Sr4Al6O12Te (space group I-43m)
functional: ML-r²SCAN
largest clamped film e31f: 0.43 C/m²

Fe8BaLuB2 (space group No. 204)
functional: ML-r²SCAN
largest atomic moment: 2.73 μB

AuPt4Ti5 (space group No. 123)
functional: ML-r²SCAN
interband ε2 (0.5 eV): 48

MgCN2 (magnesium cyanamide) (space group No. 166)
functional: ML-HSE06
volume: 11.1 Å³/atom

V4CaO8 (space group No. 63)
functional: ML-r²SCAN
sunlight absorbed by an opaque piece: 79.0 %

Au2Eu (space group No. 227)
functional: ML-r²SCAN
vibrational free energy (100 K): 2.3 meV/atom

Si–Hf–O–N glass (19.6 at.% Si, 18.1 at.% Hf, 36.1 at.% O and 26.2 at.% N)
functional: ML-r2SCAN with HSE06's shift
remark: a learned potential made the glass; this method failed a lab check
refractive index at 633 nm: 2.060

Ti3CaBa3O10(10-10) surface (space group No. 143), from the bulk band edges
functional: ML-r²SCAN
electron affinity: 2.20 eV